# Surrogate-model predictions for materials that may not exist

Q: What does ML-DFT-r2SCAN give for TlCu2Ag6Bi3O12 (space group C2/m)?
A: The electron mass (along c) is 1.04 m_e.

Task: estimate the ML-DFT-r2SCAN result for the V_{In}⁰ defect in Y2InOs3Si4 (space group P4_2/nnm).
Answer: change of the net moment by a vacancy -0.002 μB

Q: What does ML-DFT-r2SCAN give for Pd3SbS5 (space group P2_12_12_1)?
A: The vibrational free energy (100 K) is 37.2 meV/atom.

Task: estimate the ML-r2SCAN+rVV10 result for an orthorhombic MgSiN2(010)/tetragonal InGaP2(100) [zincblende (110)] junction.
Answer: shortest distance across 1.91 Å

Q: What does ML-DFT-r2SCAN give for FeSr5TiRu3AsO18 (space group R3)?
A: The density is 5.85 g/cm³.

Q: What does ML-DFT-r2SCAN give for ZnIn8GaNi6 (space group R-3m)?
A: The interband ε2 (3 eV) is 14.0.

Q: What does ML-DFT-r2SCAN give for Dy3Se2Cl5 (space group Pnma) (evaluated at temperature T = 300 K)?
A: The lattice thermal conductivity is 0.97 W/(m K).

Q: What does ML-r2SCAN+rVV10 give for InSnSb4Au9 (space group Pm)?
A: The volume is 22.0 Å³ per atom.

Task: estimate the ML-DFT-PBEsol result for Mo4As (space group I4/mmm).
Answer: Young's modulus 208 GPa

Task: estimate the ML-DFT-r2SCAN result for NaNiCo3O8 (space group C2/m) (evaluated at temperature T = 300 K).
Answer: tunnelling percent of conductivity 1.3

Q: What does ML-r2SCAN+rVV10 give for Bi4GaTe2Se (space group P2/m)?
A: The longitudinal sound speed is 2.79 km/s.

Task: estimate the ML-r2SCAN+rVV10 with HSE06 band edges result for I-43d Bi4Ge3O12(100) on I4/mmm XeF2(101).
Answer: conduction offset (film less substrate) 1.76 eV

Q: What does ML-r2SCAN + spin-orbit coupling give for Ga2H2Cu3I2N3 (space group P2/c)?
A: The valence spin splitting coefficient α is 0.0000 eV Å.

Q: What does ML-DFT-r2SCAN give for GdIn15O24 (space group C2) (evaluated at temperature T = 300 K)?
A: The frequency below which heat is carried (50%) is 49.8 cm-1.

Q: What does ML-DFT-r2SCAN give for ScSi2Ge2 (space group P-3m1)?
A: The Debye temperature is 382 K.

Task: estimate the ML-DFT-r2SCAN result for RhWClF11 (space group R-3).
Answer: widest phonon gap 129 cm-1